Approximate values from a learned model (not calculations)

Calculations on NiGe(BO3)2 (R-3) with ML-r2SCAN+U yield an electron density-of-states effective mass of 11.3 m_e.
Calculations on triclinic Sr₁₄H₃₀CuN₈O₂S₂ (P1̄) with ML-r2SCAN+rVV10 yield an electron density-of-states effective mass of 3.5 m_e.